Estimated by a model fitted to DFT

surrogate HSE06 predicts that the Mo_Hf–In_Hf complex in polar orthorhombic HfO₂ (Pca2₁) (remark: shallow levels aren't counted) has a charge-state transition level (+/0) referenced to the VBM of 2.92 eV.